Estimates for ideal, clean interfaces

Crystal; Theory; Remark; Work of separation [J/m^2]
Fm-3m Xe(111) on Cmcm DyCl3(021); ML-r²SCAN+rVV10; -; 0
cubic PdCu3 (100) deposited on monoclinic Ta2Te3 (20-1); ML-r²SCAN+rVV10; -; 1.4
Im-3m Mo(100) on Pa-3 PtP2(100); ML-r²SCAN+rVV10; this method failed a lab check: work of separation; 3.7
CsCl-type TiRe (110) deposited on cubic Nb3Pt (110); ML-r²SCAN+rVV10; -; 5